ML-DFT-r2SCAN predicts that Au₃AgCu₂Zn₄BeSr (Aea2) has a Drude plasma frequency of 5.21 eV.
ML-DFT-r2SCAN predicts that La₆Mg₅Zn₄As₉Rh₁₄ (P-3m1) has a Drude plasma frequency of 2.55 eV.
ML-DFT-r2SCAN gives Y7Zn5Ga5Ge12Pd9 (P4/mmm) a Drude plasma frequency of 3.40 eV.
ML-DFT-r2SCAN predicts that Mg₄TeIr₂PtRh₂ (Cm) has a Drude plasma frequency of 4.06 eV.
ML-DFT-r2SCAN predicts that Ga₁₆CdY₇ (P6/mmm) has a Drude plasma frequency of 3.54 eV.
ML-DFT-r2SCAN gives IrFeGa₃Mg₉ (P6₃mc) a Drude plasma frequency of 2.59 eV.
ML-DFT-r2SCAN predicts that ThY₂₀N₁₆ (Fd-3m) has a Drude plasma frequency of 2.72 eV.
ML-DFT-r2SCAN predicts that Hf₅Sc₃P₈ (R-3m) has a Drude plasma frequency of 5.27 eV.
ML-DFT-r2SCAN predicts that RuGaZr₆O (P-62m) has a Drude plasma frequency of 2.89 eV.
ML-DFT-r2SCAN gives InPdNi₂Sc₄ (R-3m) a Drude plasma frequency of 4.23 eV.
ML-DFT-r2SCAN gives Sc4Ti3Ni2SeS11 (R-3m) a Drude plasma frequency of 0.96 eV.
ML-DFT-r2SCAN predicts that ZnTi₅ (P-3m1) has a Drude plasma frequency of 2.30 eV.